Cl5Cs4I5Na2Rb4 (I4/mmm) by ML-r2SCAN+rVV10 => E_coh (SOC) 2.97 eV/atom
CdPbSe (P4/nmm) by ML-r2SCAN+rVV10 => E_coh (SOC) 2.40 eV/atom
Ba2MnAlTe5 (Cmc21) by ML-r2SCAN+rVV10 => E_coh (SOC) 3.70 eV/atom
InNi2Pt (P4/mmm) by ML-r²SCAN => E_coh (SOC) 4.35 eV/atom
PdAl2Sn4 (Cmmm) by ML-r²SCAN => E_coh (SOC) 3.41 eV/atom
IrMnS4 (P321) by ML-r²SCAN => E_coh (SOC) 4.20 eV/atom
BiO6SbSr2 (P2_1/c) by ML-r²SCAN => E_coh (SOC) 4.68 eV/atom
Ag7GaMg4 (P-1) by ML-r²SCAN => E_coh (SOC) 2.65 eV/atom
CSbTe3 (P21/m) by ML-r2SCAN+rVV10 => E_coh (SOC) 3.24 eV/atom
As10Cd2Ga4Ge2Ni (I-42m) by ML-r2SCAN+rVV10 => E_coh (SOC) 3.28 eV/atom
Hf4GaSnN2 (P-6m2) by ML-r²SCAN => E_coh (SOC) 6.13 eV/atom
MoRu5Ti6 (Immm) by ML-r²SCAN => E_coh (SOC) 6.06 eV/atom